Surrogate-model predictions for materials that may not exist:

ML-r²SCAN+rVV10 run on ZrHSI in R3m finished: E_ZPE = 72.1 meV per atom
ML-r2SCAN run on La18TaAs2O36 in P2/m finished: E_ZPE = 52.1 meV per atom